# Learned estimates of DFT results for possibly hypothetical materials (not simulated directly)

Sr2CaPdSe4 (P2/m) by ML-r2SCAN+rVV10 and r2SCAN → E_bind of the hole polaron 44 meV
Be3Al8ZnS16 (P-1) by ML-r2SCAN → E_bind of the hole polaron 92 meV
BaCuScTe2Se (Cmcm) by ML-r2SCAN+rVV10 and r2SCAN → E_bind of the hole polaron 20.1 meV
SmHo3S6 (P21/m) by ML-r2SCAN → E_bind of the hole polaron 62 meV
Ac5Gd5S8N2O4 (C2/m) by ML-r2SCAN → E_bind of the hole polaron 133 meV
alpha-NaFeO2-type KErSe2 by ML-r2SCAN+rVV10 and r2SCAN → E_bind of the hole polaron 52 meV
Lu2Zn9Se9S3 (R-3m) by ML-r2SCAN+rVV10 and r2SCAN → E_bind of the hole polaron 40 meV
Sr6Te3Se2S (Pnnm) by ML-r2SCAN+rVV10 and r2SCAN → E_bind of the hole polaron 48 meV
SrCaHf2N4 (P4mm) by ML-r2SCAN → E_bind of the hole polaron 105 meV
GaSiO3 (P-31m) by ML-r2SCAN+rVV10 and r2SCAN → E_bind of the hole polaron 185 meV
In2Ta4O11 (R-3m) by ML-r2SCAN → E_bind of the hole polaron 226 meV
LaAgSe2 (P-421m) by ML-r2SCAN → E_bind of the hole polaron 33 meV